Learned estimates of DFT results for possibly hypothetical materials.

Formula & Space group & Functional & Absolute value of the hydrostatic piezoelectric charge coefficient [pC/N] \\
\hline
GeP2Se6 & R3 & ML-r2SCAN+rVV10 and r2SCAN & 0.8 \\
Cr$_{2}$LaSe$_{2}$Te$_{2}$Zn & #5 & ML-DFT (r2SCAN) & 2.1 \\
Mo$_{2}$O$_{8}$Sn & #31 & ML-DFT (r2SCAN) & 5.3 \\
TlBiP2S6 & P21 & ML-DFT (r2SCAN) & 36.3 \\
Ag2Nb4O11 & Cc & ML-DFT (r2SCAN) & 14.3 \\
AgCoF$_{6}$Rh & #149 & ML-r2SCAN+U and HSE06 & 0.1 \\
Na$_{3}$NbTe$_{4}$ & #215 & ML-r2SCAN+rVV10 and r2SCAN & 0.1 \\
BiC$_{4}$F$_{4}$N$_{4}$Rb & #18 & ML-DFT (r2SCAN) & 0.0 \\
cubic B$_{7}$ClMn$_{3}$O$_{13}$ & - & ML-r2SCAN+U and HSE06 & 0.1 \\
CdMgTe$_{2}$ & #122 & ML-r2SCAN+rVV10 and r2SCAN & 0.0 \\
Ge$_{2}$PSb$_{3}$Zn$_{2}$ & #5 & ML-r2SCAN+rVV10 and r2SCAN & 0.8 \\
AlLa$_{3}$Se$_{6}$ & #36 & ML-r2SCAN+rVV10 and r2SCAN & 0.8 \\
La$_{4}$O$_{12}$Zr$_{3}$ & #1 & ML-r2SCAN and HSE06 & 10.1 \\
BeHN$_{2}$ORe & #160 & ML-DFT (r2SCAN) & 3.7 \\
Ag2ScAlSe4 & I-4 & ML-r2SCAN+rVV10 and r2SCAN & 0.0 \\
thallium(III) phosphate (TlPO$_{4}$) & #180 & ML-DFT (r2SCAN) & 0.1 \\